These calculated values have been blurred a little, so none is exact

crystal	system	method	remark	pair binding energy at total charge -1 [eV]
monoclinic HfO2	Zr_Hf-F_i complex	approximate HSE06	Zr_Hf–F_i can rearrange into a lower defect; F_i can rearrange into a lower defect	-0.02